Machine-learning estimates, not calculations

With estimated HSE, we obtain for a defect pair of a N interstitial defect and Cl replacing C (N_i–Cl_C) in 4H-CSi in P63mc, No. 186 a complex binding energy ((Cl_C–N_i)^{2-} formed from Cl_C^{-} + N_i^{-}, energy released on pairing) of 1.05 eV.

Calculations on a defect pair of a Co interstitial defect and Cd replacing Zr (Co_i–Cd_Zr) in O4SiZr in I41/amd, No. 141 with ML-predicted HSE yield a complex binding energy ((Cd_Zr–Co_i)^{3-} formed from Cd_Zr^{2-} + Co_i^{-}, energy released on pairing) of -0.13 eV.

Calculations on a defect pair of an O interstitial defect and a Cr interstitial defect (O_i–Cr_i) in Si-I with ML-predicted HSE yield a complex binding energy ((Cr_i–O_i)^{+} formed from Cr_i^{+} + O_i^{0}, energy released on pairing) of 0.53 eV.

With surrogate HSE, we obtain for a defect pair of an O self-interstitial and Ba replacing Si (O_i–Ba_Si) in alpha-quartz O2Si in P3221, No. 154 a complex binding energy ((Ba_Si–O_i)^{2-} formed from Ba_Si^{2-} + O_i^{0}, energy released on pairing) of 1.24 eV.

With ML-predicted HSE, we obtain for a defect pair of Si replacing Hf and Ag replacing Hf (Si_Hf–Ag_Hf) in monoclinic HfO2 a complex binding energy ((Ag_Hf–Si_Hf)^{+} formed from Ag_Hf^{0} + Si_Hf^{+}, energy released on pairing) of 0.95 eV.

Calculations on a defect pair of Ta replacing Ca and C replacing Ca (Ta_Ca–C_Ca) in cubic CaF2 with surrogate HSE yield a complex binding energy ((C_Ca–Ta_Ca)^{4-} formed from C_Ca^{4-} + Ta_Ca^{0}, energy released on pairing) of 2.62 eV.

With estimated HSE, we obtain for I on N's site next to interstitial Fe in BN in F-43m a complex binding energy (neutral pair from neutral constituents, energy released on pairing) of 1.57 eV.

Calculations on Ga on Sb's site next to interstitial O in zinc-blende GaSb in F-43m with ML-estimated HSE yield a complex binding energy ((Ga_Sb–O_i)^{2-} formed from Ga_Sb^{2-} + O_i^{0}, energy released on pairing) of 0.37 eV.

Calculations on a defect pair of a H interstitial defect and In replacing Zr (H_i–In_Zr) in ordered Hf0.5Zr0.5O2 in Pc, No. 7 (chemically ordered alloy) with ML-predicted HSE yield a complex binding energy ((In_Zr–H_i)^{0} formed from In_Zr^{-} + H_i^{+}, energy released on pairing) of 0.37 eV.

Calculations on Mg on Ge's site next to interstitial Co in zinc-blende SiGe in F-43m (an ordered alloy) with ML-HSE yield a complex binding energy (Fermi energy at mid-gap, energy released on pairing) of 1.07 eV.

Calculations on Ca on Al's site next to interstitial O in wurtzite AlN in P63mc with ML-estimated HSE yield a complex binding energy (Fermi energy at the valence band edge, energy released on pairing) of 0.77 eV.

With estimated HSE, we obtain for a defect pair of a Na interstitial defect and a K interstitial defect (Na_i–K_i) in C in Fd-3m, No. 227 a complex binding energy ((K_i–Na_i)^{2+} formed from K_i^{+} + Na_i^{+}, energy released on pairing) of -0.7 eV.

With ML-estimated HSE, we obtain for a defect pair of F replacing O and Cu replacing Al (F_O–Cu_Al) in alpha-Al2O3 in R-3c, No. 167 a complex binding energy ((Cu_Al–F_O)^{2+} formed from Cu_Al^{+} + F_O^{+}, energy released on pairing) of 0.07 eV.

Calculations on Fe on Ga's site next to I on N's site in wurtzite GaN in P63mc with estimated HSE yield a complex binding energy ((Fe_Ga–I_N)^{2+} formed from Fe_Ga^{0} + I_N^{2+}, energy released on pairing) of 0.3 eV.

Calculations on Mg on Ge's site next to Sb on Ge's site in alpha-quartz GeO2 in P3121 with surrogate HSE yield a complex binding energy (neutral pair from neutral constituents, energy released on pairing) of 3.34 eV.

Calculations on In on Ga's site next to Se on O's site in β-Ga2O3 in C2/m with ML-HSE yield a complex binding energy ((In_Ga–Se_O)^{2+} formed from In_Ga^{0} + Se_O^{2+}, energy released on pairing) of -0.08 eV.

With ML-HSE, we obtain for a defect pair of S replacing O and Al replacing In (S_O–Al_In) in cubic In2O3 a complex binding energy ((Al_In–S_O)^{4+} formed from Al_In^{0} + S_O^{4+}, energy released on pairing) of 1.15 eV.

With surrogate HSE, we obtain for a defect pair of a Na interstitial defect and Ge replacing Al (Na_i–Ge_Al) in zinc-blende AlAs in F-43m, No. 216 a complex binding energy ((Ge_Al–Na_i)^{2+} formed from Ge_Al^{+} + Na_i^{+}, energy released on pairing) of -0.37 eV.

With ML-estimated HSE, we obtain for a defect pair of a Mn interstitial defect and Li replacing Ti (Mn_i–Li_Ti) in anatase O2Ti a complex binding energy (Fermi energy at the conduction band edge, energy released on pairing) of 0.47 eV.

Calculations on a defect pair of a Be interstitial defect and P replacing La (Be_i–P_La) in A-type La2O3 with surrogate HSE yield a complex binding energy ((P_La–Be_i)^{4+} formed from P_La^{2+} + Be_i^{2+}, energy released on pairing) of 0.38 eV.

With ML-HSE, we obtain for a defect pair of Y replacing Be and Te replacing O (Y_Be–Te_O) in wurtzite BeO in P63mc, No. 186 a complex binding energy ((Te_O–Y_Be)^{2+} formed from Te_O^{+} + Y_Be^{+}, energy released on pairing) of 0.25 eV.

With ML-HSE, we obtain for a defect pair of a K interstitial defect and Mo replacing Cd (K_i–Mo_Cd) in zinc-blende CdTe in F-43m, No. 216 a complex binding energy (Fermi energy at mid-gap, energy released on pairing) of 0.11 eV.

With ML-HSE, we obtain for a defect pair of Ti replacing Zr and Li replacing Zr (Ti_Zr–Li_Zr) in monoclinic O2Zr a complex binding energy ((Li_Zr–Ti_Zr)^{4-} formed from Li_Zr^{3-} + Ti_Zr^{-}, energy released on pairing) of -0.4 eV.

With ML-estimated HSE, we obtain for Al on In's site next to interstitial Be in zinc-blende InP in F-43m a complex binding energy ((Al_In–Be_i)^{0} formed from Al_In^{0} + Be_i^{0}, energy released on pairing) of 0.16 eV.

With ML-HSE, we obtain for a defect pair of a H interstitial defect and Hf replacing Ga (H_i–Hf_Ga) in ZB AsGa a complex binding energy ((Hf_Ga–H_i)^{0} formed from Hf_Ga^{+} + H_i^{-}, energy released on pairing) of 0.86 eV.

With ML-predicted HSE, we obtain for a defect pair of a F interstitial defect and Si replacing In (F_i–Si_In) in GaInO4Zn in P2/m, No. 10 (chemically ordered alloy) a complex binding energy (Fermi energy at mid-gap, energy released on pairing) of 0.56 eV.

Calculations on a defect pair of Nb replacing Mo and As replacing S (Nb_Mo–As_S) in 2H-MoS2 with ML-predicted HSE yield a complex binding energy ((As_S–Nb_Mo)^{-} formed from As_S^{0} + Nb_Mo^{-}, energy released on pairing) of -0.07 eV.

Calculations on a defect pair of a Te substitutional and a Sn substitutional (Te_Ge–Sn_Ge) in α-Ge with ML-predicted HSE yield a complex binding energy (neutral pair from neutral constituents, energy released on pairing) of 0.06 eV.

Calculations on a defect pair of Mg replacing Y and C replacing Y (Mg_Y–C_Y) in cubic O3Y2 in Ia-3, No. 206 with surrogate HSE yield a complex binding energy ((C_Y–Mg_Y)^{2+} formed from C_Y^{+} + Mg_Y^{+}, energy released on pairing) of 1.31 eV.

Calculations on a defect pair of a Mn interstitial defect and Sb replacing Si (Mn_i–Sb_Si) in beta-N4Si3 with surrogate HSE yield a complex binding energy ((Sb_Si–Mn_i)^{0} formed from Sb_Si^{-} + Mn_i^{+}, energy released on pairing) of 1.95 eV.